Output of a DFT surrogate for known or invented materials (not calculations):

With ML-r2SCAN with HSE06 band edges, we obtain for a BeAu/AlN (0001̄) Schottky junction (remark: this method failed a lab check) a Schottky barrier height for electrons of 2.5 eV.

With ML-r2SCAN with HSE06 band edges, we obtain for a TaPt₂/Ge (110) Schottky junction (remark: this method failed a lab check) a Schottky barrier height for electrons of 0.6 eV.

With ML-r2SCAN with HSE06 band edges, we obtain for a Ni₂Si/ZnO (0001̄) Schottky junction (remark: this method failed a lab check) a Schottky barrier height for electrons of 0.1 eV.

With ML-r2SCAN with HSE06 band edges, we obtain for a Pd₃Pb/ZnO (0001) Schottky junction (remark: this method failed a lab check) a Schottky barrier height for electrons of 0.0 eV.

With ML-r2SCAN with HSE06 band edges, we obtain for a HfGa₃/3C-SiC (001) Schottky junction (remark: this method failed a lab check) a Schottky barrier height for electrons of 0.5 eV.

With ML-r2SCAN with HSE06 band edges, we obtain for a ScSb/Ge (001) Schottky junction (remark: this method failed a lab check) a Schottky barrier height for electrons of 0.3 eV.

With ML-r2SCAN with HSE06 band edges, we obtain for a HfRh₃/β-Ga₂O₃ (100) Schottky junction (remark: this method failed a lab check) a Schottky barrier height for electrons of 0.4 eV.

With ML-r2SCAN with HSE06 band edges, we obtain for a FeB₄/AlAs (001) Schottky junction (remark: this method failed a lab check) a Schottky barrier height for electrons of 0.8 eV.

With ML-r2SCAN with HSE06 band edges, we obtain for a VP/AlN (0001̄) Schottky junction (remark: this method failed a lab check) a Schottky barrier height for electrons of 2.0 eV.

With ML-r2SCAN with HSE06 band edges, we obtain for a Zr₂Rh/CdSe (0001̄) Schottky junction (remark: this method failed a lab check) a Schottky barrier height for electrons of 0.0 eV.

Calculations on a Mg₅Ga₂/AlN (101̄0) Schottky junction with ML-r2SCAN with HSE06 band edges (remark: this method failed a lab check) yield a Schottky barrier height for electrons of 2.6 eV.

With ML-r2SCAN with HSE06 band edges, we obtain for Zr5Ge3 on AlGaN2(0001) (remark: this method failed a lab check) a Schottky barrier height for electrons of 0.9 eV.